{"formula": "orthorhombic Ga3Al3ZrY2Si3", "sg": "Pmmm", "xc": "ML-r²SCAN, quasi-harmonic to first order", "r²SCAN orientation-averaged coefficient of linear thermal expansion at room temperature [10⁻⁶/K]": 14}
{"formula": "Nd7Mn9O28", "sg": "Pmmm", "xc": "ML-HSEsol", "remark": "4f levels left out", "estimated Eg [eV]": 0.7}
{"formula": "K5AtO6", "sg": "C2/m", "xc": "ML-r2SCAN meta-GGA", "estimated Eg [eV]": 1.5}
{"formula": "Mg(0001) in contact with Ga-terminated Ti2GaC(0001) (211 MAX type)", "xc": "ML-r²SCAN+rVV10", "remark": "this method failed a lab check", "separation work [J/m2]": 1.9}